Estimated by a model fitted to DFT

La (0001) (P63/mmc)/RuO2 (110) (P42/mnm) interface / surrogate r²SCAN+rVV10 / work of separation (WoS): 4.78 J/m2
Ni (110) (Fm-3m)/TbVO4 (110) (I41/amd) interface / surrogate r²SCAN+rVV10 (remark: this method failed a lab check: work of separation) / work of separation (WoS): 1.58 J/m2
F-43m TiPtGe(110) on P4/nmm AgLaOS(001) / surrogate r²SCAN+rVV10 / work of separation (WoS): 2.26 J/m2
I4/mmm NbPd3(001) on P213 PdGa(100) / surrogate r²SCAN+rVV10 / work of separation (WoS): 3.33 J/m2
Ga2O3 (100) (C2/m)/PbClF (001) (P4/nmm) interface / surrogate r²SCAN+rVV10 / work of separation (WoS): 0.37 J/m2
I222 Ag2BaSnSe4(001) on P-421m BaSe3(001) / surrogate r²SCAN+rVV10 / work of separation (WoS): 0.65 J/m2
Fm-3m ThSe(100) on P-3m1 Ag2F(01-11) / surrogate r²SCAN+rVV10 / work of separation (WoS): 2.19 J/m2
Pm-3m Pd3Sn(111) on F-43m ZnS(110) / surrogate r²SCAN+rVV10 (remark: this method failed a lab check: work of separation) / work of separation (WoS): 0.86 J/m2
HfO2 (110) (polar orthorhombic hafnia type)–Be (0001) interface / surrogate r²SCAN+rVV10 (remark: this method failed a lab check: a work of adhesion's change between two substrates) / interfacial cleavage energy: 1.57 J/m2
Hf2Si (101) (I4/mcm)/4H SiC (11-20) interface / surrogate r²SCAN+rVV10 (remark: this method failed a lab check: work of separation) / work of separation (WoS): 3.32 J/m2
Pm-3m PbTiO3(110) on I4/mmm Tb2O2Te(103) / surrogate r²SCAN+rVV10 / work of separation (WoS): 1.42 J/m2
TmIn3 (100) (Pm-3m)/TbZn (100) (Pm-3m) interface / surrogate r²SCAN+rVV10 / work of separation (WoS): 2.39 J/m2
Li(110) on HfGeO4(112) (scheelite structure) / surrogate r²SCAN+rVV10 (remark: this method failed a lab check: a work of adhesion's change between two substrates) / interfacial cleavage energy: 2.69 J/m2
PdCu3 (110) (Pm-3m)/NiSi (111) (Pnma) interface / surrogate r²SCAN+rVV10 / work of separation (WoS): 3.81 J/m2
Fm-3m YN(100) on Pm-3m TlBr(100) / surrogate r²SCAN+rVV10 / work of separation (WoS): 0.36 J/m2
Ti2AlN (0001) (P63/mmc)/W (110) (Im-3m) interface / surrogate r²SCAN+rVV10 / work of separation (WoS): 6.04 J/m2
RuAs2 (101) (Pnnm)/ZnIn2Te4 (001) (I-4) interface / surrogate r²SCAN+rVV10 / work of separation (WoS): 1.28 J/m2
SrTiO3 (110) (Pm-3m)/Sb2S3 (100) (Pnma) interface / surrogate r²SCAN+rVV10 / work of separation (WoS): 0.54 J/m2
Rh (100) (Fm-3m)/Cu2CdSnS4 (001) (I-42m) interface / surrogate r²SCAN+rVV10 (remark: this method failed a lab check: work of separation) / work of separation (WoS): 2.37 J/m2
PtTe (0001) (R-3m)/AuZn (100) (Pm-3m) interface / surrogate r²SCAN+rVV10 / work of separation (WoS): 1.18 J/m2
NdS2 (100) (P21/c)/WSe2 (0001) (P63/mmc) interface / surrogate r²SCAN+rVV10 / work of separation (WoS): 0.38 J/m2
Ni3P (100) (I-4)/SnF3 (100) (Fm-3m) interface / surrogate r²SCAN+rVV10 (remark: this method failed a lab check: work of separation) / work of separation (WoS): 0.8 J/m2
ThOTe (001) (P4/nmm)/GaGeTe (0001) (R-3m) interface / surrogate r²SCAN+rVV10 / work of separation (WoS): 0.22 J/m2
Ti2AlN (0001) (P63/mmc)/NdAlO3 (11-20) (R-3c) interface / surrogate r²SCAN+rVV10 (remark: this method failed a lab check: work of separation) / work of separation (WoS): 2.56 J/m2